These calculated values have been blurred a little, so none is exact

The Al-on-La substitution immediately neighbouring the F_O substitutional defect in hexagonal La2O3 was studied in approximate HSE06, where its pair binding energy for a Fermi level at mid-gap equals 0.08 eV.

Within approximate HSE06, the Ag_Si-H_i complex in diamond cubic Si (Fd-3m) (remark: at or just beyond a band edge in HSE06) is found to have a distance of the +2/+1 level below the conduction band of 0.62 eV.